Every entry in this file is a machine-learned estimate of what the listed functional would return, not a calculated or measured result. Some random noise has been added.

Next is the platinum interstitial at the interface of NbNi₃ on Si(001) (remark: an idealized interface), where ML-predicted DFT (r2SCAN) puts the segregation energy per dopant atom at -2.74 eV.
In the case of an overlayer of Sr(111) on TaN-terminated Ta₂N(1̄21̄1) with 1.3e15 oxygen atoms per square centimetre at the buried interface (remark: this method has passed no lab check, and failed one on pairs that react), the film-substrate work of separation (including relaxation, with the impurity remaining on the surface where it is more stable) from ML-predicted r²SCAN+rVV10 is 1.9 J/m^2.
For tungsten at an interstitial site at the buried interface of Y₀.₈Al₀.₂O₁.₅-covered Si(001) (remark: an idealized interface; a learned potential made the glass), we find the ML-predicted DFT (r2SCAN) dopant segregation energy to be 0.2 eV.
Note on interstitial manganese in the interfacial region of ZrVSi/Si(001) (remark: an idealized interface): segregation energy (minimum dopant energy over interface sites minus its energy within the semiconductor) with ML-predicted DFT (r2SCAN) is -2.3 eV.
If ML-predicted DFT (r2SCAN) is used for interstitial lithium at the interface that Ge(001) forms with Lu₃Si₅ (remark: an idealized interface), the resulting segregation energy (final minus initial energy as the dopant leaves the semiconductor interior for the best interface site) is -0.7 eV.
The ML-predicted hybrid DFT (HSE06) result for the binding energy (positive if they attract) (between neutral defects) of interstitial Ru next to interstitial Ti in diamond-cubic Ge (Fd-3m) is about 2.1 eV.
